Surrogate-model predictions

| formula | theory | remark | work of separation W$_{sep}$ [J m-2] |
|---|---|---|---|
| cubic HoTe (100) on a hexagonal NbN (10$\bar{1}$2) substrate | ML-estimated r2SCAN+rVV10 | - | 2.74 |
| tetragonal AgLaOS (001) on a cubic KMgF$_3$ (100) substrate | ML-estimated r2SCAN+rVV10 | - | 0.72 |
| cubic AuZn (110) on a D022 NbGa$_3$ (001) substrate | ML-estimated r2SCAN+rVV10 | - | 2.65 |
| cubic Sc$_3$InN (110) on a cubic LaZn (110) substrate | ML-estimated r2SCAN+rVV10 | - | 2.27 |
| tetragonal Sn (101) on a tetragonal CuInSe$_2$ (103) substrate | ML-estimated r2SCAN+rVV10 | this method failed a lab check: work of separation | 0.92 |
| B-terminated VB$_2$ (0001)–Re (0001) interface | ML-estimated r2SCAN+rVV10 | this method has passed no lab check, and failed one on pairs that react | 4.88 |
| P2/c MgWO4(010) on Pnma SrGd2O4(001) | ML-estimated r2SCAN+rVV10 | - | 1.15 |
| Pm-3m TiRe(100) on I-4 Ni3P(110) | ML-estimated r2SCAN+rVV10 | - | 4.87 |
| fcc Cu (111) on a tetragonal BaAu$_2$O$_4$ (112) substrate | ML-estimated r2SCAN+rVV10 | this method failed a lab check: work of separation | 2.79 |
| CoSi$_2$ (110)–CuPd (110) interface | ML-estimated r2SCAN+rVV10 | this method has passed no lab check, and failed one on pairs that react | 3.72 |
| Pm-3m HfIr3(111) on P-3m1 SiTe2(0001) | ML-estimated r2SCAN+rVV10 | - | 2.44 |
| diamond-structured C (110)–Pd (111) interface | ML-estimated r2SCAN+rVV10 | this method failed its lab check | 4.06 |